Estimated by a model fitted to DFT

Calculations on the Pd5B2(100)/Ti(10-10) interface with surrogate r²SCAN+rVV10 yield a work of separation (WoS) of 4.45 J/m².

Calculations on the WN(10-12)/ThTe(110) interface with surrogate r²SCAN+rVV10 yield a work of separation (WoS) of 2.92 J/m².

Calculations on the Bi2Al4O9(001)/Ag2ZnSnS4(001) interface with surrogate r²SCAN+rVV10 yield a work of separation (WoS) of 0.59 J/m².

Calculations on P6/mmm NbAu2(10-10) on I4/mcm Mo2B(001) with surrogate r²SCAN+rVV10 yield a work of separation (WoS) of 5.17 J/m².

With surrogate r²SCAN+rVV10, we obtain for the TeO2(100)/Ca2Ge(001) interface a work of separation (WoS) of 2.6 J/m².

Calculations on the ZrB2(10-11)/Ti3AlC(100) interface with surrogate r²SCAN+rVV10 yield a work of separation (WoS) of 3.98 J/m².

Calculations on the Pd2Si(10-10)/SrV2O6(100) interface with surrogate r²SCAN+rVV10 (remark: this method failed a lab check: work of separation) yield a work of separation (WoS) of 0.94 J/m².

Calculations on I4/mmm In(101) on P-3m1 Nd2O2Se(0001) with surrogate r²SCAN+rVV10 (remark: this method failed a lab check: work of separation) yield a work of separation (WoS) of 0.64 J/m².

Calculations on the NbAs2(20-1)/InGaP2(100) [zincblende (110)] interface with surrogate r²SCAN+rVV10 (remark: this method failed a lab check: work of separation) yield a work of separation (WoS) of 1.08 J/m².

Calculations on Fd-3m LaRu2(100) on Cmcm La3TaO7(100) with surrogate r²SCAN+rVV10 (remark: this method failed a lab check: work of separation) yield a work of separation (WoS) of 2.34 J/m².

Calculations on the Ta2AlC(0001)/ScTe(10-10) interface with surrogate r²SCAN+rVV10 yield a work of separation (WoS) of 1.67 J/m².

With surrogate r²SCAN+rVV10, we obtain for the Na(110)/C-terminated antiperovskite-structured Ti3AlC(001) interface (remark: this method has passed no lab check, and failed one on pairs that react) an interfacial cleavage energy of 0.94 J/m².